Wherever a method is named below, the value is a machine-learned estimate of what it would give, not a calculation or measurement. Some random noise has been added.

The value we adopt for the ML-predicted HSE06 defect-pair binding energy of a defect pair in bulk hexagonal BN with one Sn atom in place of a host B atom next to the S_i defect (remark: all defects neutral) is about 4.46 eV.
Note that the ML-predicted HSE06 binding energy (neutral pair relative to its separate neutral parts, positive if bound) for the Sb-on-Si substitution next to Ru on the Ge sublattice in SiGe, ordered as zinc blende (the real alloy is random) is 1.51 eV.
Checked the ML-predicted r2SCAN energy of segregation (dopant at the optimal interface site minus dopant in the semiconductor) for Yb on SiGe(001) with substitutional In on the Si site at the interface (remark: an idealized interface) and got about -1.5 eV.
Based on ML-predicted r2SCAN, the segregation energy (best interface site versus semiconductor bulk, negative values favour pile-up) for interstitial Al in the interfacial region of amorphous Tm0.9Zn0.1O1.45/Ge(001) (remark: an idealized interface; a learned potential made the glass) is estimated at about -8.1 eV.
In ML-predicted HSE06, the interstitial trapping energy associated with a monovacancy with one Al substituted in its first shell in silicon with an interstitial Nb atom attached (remark: all defects neutral) is 2.3 eV.
The ML-predicted HSE06 value of the pair stabilization energy (energy saved by combining two neutral defects into a neutral complex) for InGaAs2 with one Sc atom in an interstitial position sitting right next to an interstitial Al atom is 0.3 eV.
The association energy (energy released on pairing, with all species neutral) for Nb at a site normally held by Ge immediately neighbouring an interstitial Zr atom in SiGe, ordered as zinc blende (the real alloy is random), according to ML-predicted HSE06, is 1.50 eV.
Result for an interstitial Cu atom bound to a cluster of one In substituted next to a vacancy in Si, ML-predicted HSE06 level, trap binding energy (last interstitial only, all species neutral, positive if trapped): about 2.9 eV.
This section concerns the Cl interstitial sitting between the HfRh film and the Si(111) surface (remark: an idealized interface), whose dopant segregation energy (best interface site relative to the semiconductor interior, negative if the interface is preferred) in ML-predicted r2SCAN is about -2.34 eV.
The value we adopt for the ML-predicted r2SCAN relaxed separation work of wurtzite-type AlN(11-20) covered first with 0.69 ML of Mn and then with Re(0001) (remark: not checked against measurements) is about 3.1 J/m2.
Here the segregation energy (best interface site versus semiconductor bulk, negative values favour pile-up) for an extra Nb atom between lattice sites at the Si(001) face beneath a layer of Mo2B (remark: an idealized interface) is given by ML-predicted r2SCAN as -2.3 eV.
In the case of the nearest-neighbour configuration of the V_Al defect and substitutional P on the Al site in α-Al2O3, the pair binding strength (energy by which the neutral pair lies below its separate neutral constituents) from ML-predicted HSE06 is 8.24 eV.
The predicted relaxed separation work (lower of the values for leaving the impurity on the film or on the substrate) for a film of Pb(001) on FeSi-type RhSi(110) with 8.6 N atoms per square nanometre at the interface (remark: not checked against measurements), using ML-predicted r2SCAN, is 0.85 J/m².
Within ML-predicted HSE06, the interstitial trapping energy (energy before capture minus energy after, neutral charge states throughout) for a vacancy decorated with four B on adjacent substitutional sites in silicon after capturing one Zr atom in an interstitial position comes to about 4.5 eV.
We consider S at an interstitial site at the interface of Ge(110) with an overlayer of Mo3Ge (remark: an idealized interface), for which the ML-predicted r2SCAN best-site segregation energy is -1.7 eV.
Evaluating the binding energy (cost of moving the two defects far apart, all species neutral) for an extra Cr atom between lattice sites immediately neighbouring the Au_i defect in wurtzite BeO with ML-predicted HSE06 gives 3.0 eV.
